Machine-learning estimates, not calculations

According to estimated r2SCAN+rVV10, Li (110)/GeO₂ (0001) (quartz type) (remark: this method failed a lab check: a work of adhesion's change between two substrates) has a work of separation of 2.35 J/m².
At the estimated r2SCAN+rVV10 level, the P-3m1 PdTe₂ (0001)/P6₂22 TaGe₂ (10-11) interface shows a work of separation of 1.39 J/m².
At the estimated r2SCAN+rVV10 level, P63/m Nb3S4(10-10) on P-31m Ta2N(10-10) shows a work of separation of 2.09 J/m².
At the estimated r2SCAN+rVV10 level, the I-42d MgSiAs₂ (001)/Ibam SiSe₂ (110) interface shows a work of separation of 0.34 J/m².
At the estimated r2SCAN+rVV10 level, the Cmcm HfGe₂ (010)/P-62m TaN (10-11) interface shows a work of separation of 3.06 J/m².
At the estimated r2SCAN+rVV10 level, P4/mmm FePt(101) on P6422 TaSi2(10-10) shows a work of separation of 3.54 J/m².
According to estimated r2SCAN+rVV10, Ta (110)/orthorhombic perovskite-type LaScO₃ (010) (remark: this method failed a lab check: a work of adhesion's change between two substrates) has a work of separation of 2.02 J/m².
At the estimated r2SCAN+rVV10 level, the Fd-3m LaPt₂ (100)/Pm-3m ScRh₃ (100) interface shows a work of separation of 3.77 J/m².
According to estimated r2SCAN+rVV10, the P6/mmm YSi₂ (10-11)/Fm-3m InTe (111) interface has a work of separation of 0.9 J/m².
According to estimated r2SCAN+rVV10, Pnma Ir2Si(010) on R-3c InF3(10-14) (remark: this method failed a lab check: work of separation) has a work of separation of 1.41 J/m².
According to estimated r2SCAN+rVV10, the P6₃/m Nb₃Te₄ (10-10)/Pm-3m PdCu₃ (110) interface has a work of separation of 2.09 J/m².
At the estimated r2SCAN+rVV10 level, the Cmcm FeAl₆ (001)/P4₂/mnm TiO₂ (110) interface (remark: this method failed a lab check: work of separation) shows a work of separation of 1.65 J/m².
According to estimated r2SCAN+rVV10, the Im-3m Ra (110)/Pm-3m FeNi₃ (100) interface has a work of separation of 1.96 J/m².
At the estimated r2SCAN+rVV10 level, Pm-3m BaNbO3(100) on Pmmn CuTe(001) shows a work of separation of 1.24 J/m².
At the estimated r2SCAN+rVV10 level, the Fd-3m LaRh₂ (100)/I4₁/amd TiO₂ (112) interface (remark: this method failed a lab check: work of separation) shows a work of separation of 1.84 J/m².
According to estimated r2SCAN+rVV10, the I4/mmm Mn₂Au (001)/P6/mmm YSi₂ (10-11) interface has a work of separation of 2.59 J/m².
At the estimated r2SCAN+rVV10 level, the Fddd TiSi₂ (010)/R-3c TeO₃ (0001) interface (remark: this method failed a lab check: work of separation) shows a work of separation of 5.51 J/m².
According to estimated r2SCAN+rVV10, the Im-3m V (100)/F-43m CuI (100) interface (remark: this method failed a lab check: work of separation) has a work of separation of 1.47 J/m².
At the estimated r2SCAN+rVV10 level, the P6₃/mmc Er (0001)/P-3m1 Ti₂O (10-10) interface shows a work of separation of 3.4 J/m².
According to estimated r2SCAN+rVV10, the Pnma Co₂Si (001)/Pm-3m NiAl (110) interface has a work of separation of 3.38 J/m².
According to estimated r2SCAN+rVV10, the Immm Sr₂PdO₃ (001)/P-3m1 MgI₂ (01-11) interface has a work of separation of 0.56 J/m².
At the estimated r2SCAN+rVV10 level, the P4/mmm MnIr (101)/P4/mmm FeNi (100) interface shows a work of separation of 4.11 J/m².
According to estimated r2SCAN+rVV10, the P4/mmm TiAl (110)/Fm-3m TiC (100) interface has a work of separation of 2.79 J/m².
At the estimated r2SCAN+rVV10 level, the P4/mmm Ba₂Nb₅O₉ (001)/Fd-3m ZnGa₂O₄ (100) interface (remark: this method failed a lab check: work of separation) shows a work of separation of 2.07 J/m².
At the estimated r2SCAN+rVV10 level, the R3m NiS (11-20)/Cmcm NbB (001) interface shows a work of separation of 2.94 J/m².
At the estimated r2SCAN+rVV10 level, the P6₃/mmc Cd (0001)/R-3m Ca₂AsI (10-11) interface (remark: this method failed a lab check: work of separation) shows a work of separation of 0.52 J/m².
At the estimated r2SCAN+rVV10 level, Fddd TiGe2(111) on P63/mmc Nb2AlC(0001) shows a work of separation of 3.91 J/m².
At the estimated r2SCAN+rVV10 level, P63/mmc LiNbO2(0001) on R-3c AlF3(0001) shows a work of separation of 0.69 J/m².
According to estimated r2SCAN+rVV10, P21/c MoO2(010) on I4/mmm TiAl3(112) has a work of separation of 2.77 J/m².
At the estimated r2SCAN+rVV10 level, the Fm-3m HfN (100)/R-3 YI₃ (0001) interface (remark: this method failed a lab check: work of separation) shows a work of separation of 0.5 J/m².
According to estimated r2SCAN+rVV10, Pb(111) on MgF2(101) (rutile structure) (remark: this method failed a lab check: a work of adhesion's change between two substrates) has a work of separation of 0.32 J/m².
According to estimated r2SCAN+rVV10, the Im-3m Mo (100)/Fd-3m ZrMo₂ (111) interface has a work of separation of 5.19 J/m².